Predictions of a model fitted to DFT (not simulated directly).

compound & method & remark & n-SBH [eV] \\
\hline
Ag(110)/Sr$_3$V$_2$O$_8$(01-15) & ML-r2SCAN+rVV10 with HSE06 band edges & this method failed a lab check & 1.08 \\
VH$_2$(110)/NaCl(100) & ML-r2SCAN+rVV10 with HSE06 band edges & this method failed a lab check & 1.99 \\
I4/mmm In(001) on P63/mmc BN(0001), fit 2 & ML-r2SCAN+rVV10 with HSE06 band edges & this method failed a lab check & 2.49 \\
LaMg$_3$(100)/Sb$_2$TeSe$_2$(0001) & ML-r2SCAN+rVV10 with HSE06 band edges & this method failed a lab check & -0.12 \\
P4/mmm BaNb4O6(001) on P41212 TeO2(101) & ML-r2SCAN+rVV10 with HSE06 band edges & this method failed a lab check & 1.03 \\
MoN(10-10)/NdSe$_2$(100) & ML-r2SCAN+rVV10 with HSE06 band edges & this method failed a lab check; 4f levels left out & -0.17 \\
TaB(010)/SiGe(110) & ML-r2SCAN+rVV10 with HSE06 band edges & this method failed a lab check & 0.82 \\
Pm-3m Ti3InN(100) on C2/m BiSe2(100) & ML-r2SCAN+rVV10 with HSE06 band edges & this method failed a lab check & 0.44 \\